Learned estimates of DFT results for possibly hypothetical materials:

ML-r2SCAN meta-GGA run on Ca2MgAu2In3 (Cm, monoclinic) finished: G-modulus = 31 GPa
ML-r2SCAN meta-GGA run on (100)-oriented Pb4Sn2AlAsO13 surface (P21, monoclinic) finished: E_surf = 0.8 J m⁻²